Calculated results with some random noise added

approximate HSE06 run on 4H-SiC, F on C's site next to a vacancy of Si (remark: v_Si can rearrange into a lower defect) finished: fixed-charge binding energy (q = -3) = 4.23 eV
approximate HSE06 run on diamond cubic Si, one Ga atom in place of a host Si atom in the first coordination shell of one Sb atom in place of a host Si atom finished: binding energy (Fermi level at the valence band's top) = 0.88 eV
approximate HSE06 run on 2H-MoS2 in P63/mmc, nearest-neighbor pair of a Se atom occupying a S site and Cl on the S site (remark: Cl_S–Se_S(0) has its parts in two layers) finished: binding energy (positive if they attract) (between neutral defects) = -0.47 eV
approximate HSE06 run on rock-salt MgO, B in place of one Mg atom paired with an extra, interstitial H atom (remark: some electrons of B_Mg(-2) may be the host's own) finished: binding energy with the Fermi level at the conduction band's bottom = 2.72 eV
approximate HSE06 run on zinc-blende GaAs, complex of interstitial H and interstitial H at nearest-neighbour separation finished: binding energy of the pair in charge state 0 = 1.94 eV
approximate HSE06 run on wurtzite AlN, Ga on Al's site next to S on N's site finished: energy lowering upon pairing, Ga_Al(0) + S_N(+1) → Ga_Al–S_N(+1) = 0.08 eV
approximate HSE06 run on germanium, C_Ge-Li_i complex finished: charge-neutral pair binding energy = 0.3 eV
approximate HSE06 run on zinc-blende ZnS, Cl_S substitutional defect paired with substitutional Al on the Zn site at nearest-neighbour distance (remark: Al_Zn–Cl_S(+2) is lower with its parts further apart) finished: binding energy evaluated at mid-gap = -0.31 eV
approximate HSE06 run on HfZrO4 in Pc, Al at a site normally held by Zr and W at a site normally held by Hf on neighbouring sites, an ordered alloy finished: reaction energy gain for Al_Zr(0) + W_Hf(+2) → Al_Zr–W_Hf(+2) = 0.64 eV
approximate HSE06 run on monoclinic HfO2, complex of the C_O substitutional defect and W occupying one Hf site at nearest-neighbour separation (remark: some electrons of C_O–W_Hf(-4) may be the host's own; C_O–W_Hf can rearrange into a lower defect) finished: association energy for C_O(-2) + W_Hf(-1) + e⁻ → C_O–W_Hf(-4) = -0.09 eV
approximate HSE06 run on sapphire (Al2O3), one N atom in place of a host O atom next to C on the O sublattice (remark: C_O–N_O(+5) may not be converged; C_O(+6) may not be converged; N_O(+4) may not be converged) finished: Fermi-level-dependent binding energy at the valence band's top = -0.72 eV
approximate HSE06 run on bixbyite In2O3, substitutional Hf on the In sublattice paired with substitutional Zn on the In sublattice finished: binding energy, neutral complex from neutral partners = 2.58 eV
approximate HSE06 run on bixbyite Sc2O3, N on O's site next to interstitial H finished: binding energy of the +3 complex = -0.22 eV
approximate HSE06 run on cuprite Cu2O, empty Cu lattice site directly beside an empty Cu lattice site (remark: the host may rearrange around v_Cu(0)) finished: pair binding energy (v_Cu(0) + v_Cu(0) → v_Cu–v_Cu(0)) = 0.02 eV
approximate HSE06 run on rutile SnO2, nitrogen on the oxygen site beside a F_O substitution (remark: F_O–N_O(+6) can rearrange into a lower defect; F_O–N_O(+6) may not be converged; the host may rearrange around F_O–N_O(+6); N_O(+5) can rearrange into a lower defect; N_O(+5) may not be converged; the host may rearrange around N_O(+5)) finished: binding energy (positive if they attract) (F_O(+1) + N_O(+5) → F_O–N_O(+6)) = -1.16 eV